ML estimates for materials that may not exist

Crystal; Space group; Case; Functional; Remark; (0/−) defect level above the top of the valence band [eV]
K3La2CeS6; C2/m; As on S's site; ML-r²SCAN+rVV10 with HSE06 band edges; further charges may be stable; 1.5
Cs3SbO3; P213; Zr on Cs's site; ML-hybrid DFT (HSE06); further charges may be stable; 3.4
Rb3K2TlF6; C2/m; F vacancy; ML-DD-RSH-CAM; further charges may be stable; 6.6
Al₂O₅Si; P1̄; Al-on-Si antisite defect (Al_Si); ML-hybrid DFT (HSE06); further charges may be stable; 1.0
Al₂AsSb; P4̄m2; Sn-for-Sb substitution (Sn_Sb); ML-DD-RSH-CAM; further charges may be stable; 0.3
BaSO4; Pnma; Rb on Ba's site; ML-hybrid DFT (HSE06); further charges may be stable; 0.6
KNa₂O₁₅ScSi₆; Imma; Na-site vacancy (V_Na); ML-DD-RSH-CAM; further charges may be stable; 2.9
yttrium beryllium oxide (Y₂BeO₄); Pnma; Al-for-Be substitution (Al_Be); ML-r²SCAN with HSE06 band edges; further charges may be stable; 5.2
yttrium iridium oxide (Y₃IrO₆); R3̄; Ge-for-O substitution (Ge_O); ML-hybrid DFT (HSE06); further charges may be stable; 1.5
As₄Ga₄HgS; R3m; Li-for-Hg substitution (Li_Hg); ML-DD-RSH-CAM; further charges may be stable; 0.0
CaB2C14; Cmm2; P on C's site; ML-r²SCAN with HSE06 band edges; further charges may be stable; 1.1
indium gallium phosphide (In₇GaP₈); F4̄3m; Mg-for-In substitution (Mg_In); ML-hybrid DFT (HSE06); further charges may be stable; 0.0
F₂O₃WZn; Cmcm; Cl-for-O substitution (Cl_O); ML-r²SCAN with HSE06 band edges; further charges may be stable; 4.9
tungsten diselenide (WSe₂); P6₃/mmc; N-for-Se substitution (N_Se); ML-DD-RSH-CAM; further charges may be stable; 0.3
monocalcium aluminate (CaAl₂O₄); P2₁/m; Li-for-Al substitution (Li_Al); ML-hybrid DFT (HSE06); further charges may be stable; 0.7
cadmium silicon arsenide (CdSiAs₂); I4̄2d; Cd-on-As antisite defect (Cd_As); ML-DD-RSH-CAM; further charges may be stable; 1.2